interface of β-Al0.25In0.25Ga1.5O3 with β-In0.25Ga1.75O3, coherently strained to (010)-oriented β-Al0.5Ga1.5O3 / an ML model of a dielectric-dependent hybrid+SOC (remark: this method failed a lab check) / VBO (β-Al0.25In0.25Ga1.5O3 relative to β-In0.25Ga1.75O3): 0.0 eV
Sr0.5Pb0.5SnO3/CaSnO3 on SrTiO3(001) / an ML model of a dielectric-dependent hybrid+SOC (remark: this method failed a lab check) / VBO (Sr0.5Pb0.5SnO3 relative to CaSnO3): 1.4 eV
β-Al1.25Ga0.75O3/β-Al1.25In0.25Ga0.5O3 on β-AlGaO3(−201) / an ML model of a dielectric-dependent hybrid+SOC (remark: this method failed a lab check) / VBO (β-Al1.25Ga0.75O3 relative to β-Al1.25In0.25Ga0.5O3): -0.3 eV
SrZr0.5Ti0.5O3/Y0.5Bi0.5Sc0.25In0.75O3 on SrTiO3(001) / an ML model of a dielectric-dependent hybrid+SOC (remark: this method failed a lab check) / VBO (SrZr0.5Ti0.5O3 relative to Y0.5Bi0.5Sc0.25In0.75O3): -1.2 eV
interface of β-Al0.75In0.5Ga0.75O3 with β-Al1.25Ga0.75O3, coherently strained to (010)-oriented β-Al0.25Ga1.75O3 / an ML model of a dielectric-dependent hybrid+SOC (remark: this method failed a lab check) / VBO (β-Al0.75In0.5Ga0.75O3 relative to β-Al1.25Ga0.75O3): 0.1 eV
interface of PbTiO3 with K0.5Na0.5NbO3, coherently strained to (001)-oriented KTa0.5Nb0.5O3 / an ML model of a dielectric-dependent hybrid+SOC (remark: this method failed a lab check) / VBO (PbTiO3 relative to K0.5Na0.5NbO3): 1.0 eV
NaTa0.5Sb0.5O3/CaZr0.75Ti0.25O3 on SrHfO3(001) / an ML model of a dielectric-dependent hybrid+SOC (remark: this method failed a lab check) / VBO (NaTa0.5Sb0.5O3 relative to CaZr0.75Ti0.25O3): -0.1 eV
LaGa0.75Sc0.25O3/K0.5Ag0.5Nb0.75Sb0.25O3 on NdGaO3(001) / an ML model of a dielectric-dependent hybrid+SOC (remark: this method failed a lab check) / VBO (LaGa0.75Sc0.25O3 relative to K0.5Ag0.5Nb0.75Sb0.25O3): -0.4 eV
interface of YScO3 with SrTiO3, coherently strained to (001)-oriented SrTiO3 / an ML model of a dielectric-dependent hybrid+SOC (remark: this method failed a lab check) / VBO (YScO3 relative to SrTiO3): -0.3 eV
interface of K0.5Ag0.5SbO3 with PbSnO3, coherently strained to (001)-oriented SrTiO3 / an ML model of a dielectric-dependent hybrid+SOC (remark: this method failed a lab check) / VBO (K0.5Ag0.5SbO3 relative to PbSnO3): -0.1 eV
interface of KNbO3 with SrHfO3, coherently strained to (001)-oriented LaScO3 / an ML model of a dielectric-dependent hybrid+SOC (remark: this method failed a lab check) / VBO (KNbO3 relative to SrHfO3): 0.6 eV
interface of LaScO3 with SrSnO3, coherently strained to (001)-oriented SrZrO3 / an ML model of a dielectric-dependent hybrid+SOC (remark: this method failed a lab check) / VBO (LaScO3 relative to SrSnO3): 0.6 eV
interface of KTaO3 with KNb0.5Sb0.5O3, coherently strained to (001)-oriented CaTiO3 / an ML model of a dielectric-dependent hybrid+SOC (remark: this method failed a lab check) / VBO (KTaO3 relative to KNb0.5Sb0.5O3): 0.3 eV
interface of NaTaO3 with SrTiO3, coherently strained to (001)-oriented KTaO3 / an ML model of a dielectric-dependent hybrid+SOC (remark: this method failed a lab check) / VBO (NaTaO3 relative to SrTiO3): -0.4 eV
β-Al1.25In0.5Ga0.25O3/β-Al1.5Ga0.5O3 on β-In0.25Ga1.75O3(001) / an ML model of a dielectric-dependent hybrid+SOC (remark: this method failed a lab check) / VBO (β-Al1.25In0.5Ga0.25O3 relative to β-Al1.5Ga0.5O3): 0.1 eV
interface of BiLuO3 with PbHf0.75Ti0.25O3, coherently strained to (001)-oriented KNbO3 / an ML model of a dielectric-dependent hybrid+SOC (remark: this method failed a lab check) / VBO (BiLuO3 relative to PbHf0.75Ti0.25O3): 0.3 eV
interface of NaSbO3 with Ba0.5Sr0.5TiO3, coherently strained to (001)-oriented GdScO3 / an ML model of a dielectric-dependent hybrid+SOC (remark: this method failed a lab check) / VBO (NaSbO3 relative to Ba0.5Sr0.5TiO3): -1.0 eV
β-Ga2O3/β-AlGaO3 on β-In0.25Ga1.75O3(−201) / an ML model of a dielectric-dependent hybrid+SOC (remark: this method failed a lab check) / VBO (β-Ga2O3 relative to β-AlGaO3): 0.2 eV
β-Gd2O3/β-Al1.5In0.5O3 on β-Ga2O3(010) / an ML model of a dielectric-dependent hybrid+SOC (remark: this method failed a lab check) / VBO (β-Gd2O3 relative to β-Al1.5In0.5O3): 0.4 eV
interface of La0.5Bi0.5AlO3 with AgTaO3, coherently strained to (001)-oriented LaAlO3 / an ML model of a dielectric-dependent hybrid+SOC (remark: this method failed a lab check) / VBO (La0.5Bi0.5AlO3 relative to AgTaO3): -0.5 eV
interface of La0.5Bi0.5ScO3 with KTa0.75Nb0.25O3, coherently strained to (001)-oriented SrZrO3 / an ML model of a dielectric-dependent hybrid+SOC (remark: this method failed a lab check) / VBO (La0.5Bi0.5ScO3 relative to KTa0.75Nb0.25O3): 0.5 eV
interface of β-Al1.25In0.25Ga0.5O3 with β-Al1.5In0.25Ga0.25O3, coherently strained to (010)-oriented β-AlGaO3 / an ML model of a dielectric-dependent hybrid+SOC (remark: this method failed a lab check) / VBO (β-Al1.25In0.25Ga0.5O3 relative to β-Al1.5In0.25Ga0.25O3): 0.1 eV
β-Al0.75Ga1.25O3/β-In0.25Ga1.75O3 on β-Al1.5In0.25Ga0.25O3(010) / an ML model of a dielectric-dependent hybrid+SOC (remark: this method failed a lab check) / VBO (β-Al0.75Ga1.25O3 relative to β-In0.25Ga1.75O3): 0.0 eV
interface of NaTaO3 with Sr0.5Pb0.5TiO3, coherently strained to (001)-oriented PrScO3 / an ML model of a dielectric-dependent hybrid+SOC (remark: this method failed a lab check) / VBO (NaTaO3 relative to Sr0.5Pb0.5TiO3): -1.0 eV